Surrogate-model predictions for real and hypothetical materials.

| Compound | Space group | System | Functional | ΔE for site exchange of a nearby atom pair [eV] |
|---|---|---|---|---|
| CoRhSi | P2_1/m | Rh–Si antisite pair, charge: 0 | ML-r²SCAN | 2.13 |
| V5Ru4Si4 | I4/m | V–Ru antisite pair, charge: 0 | ML-r²SCAN | 0.25 |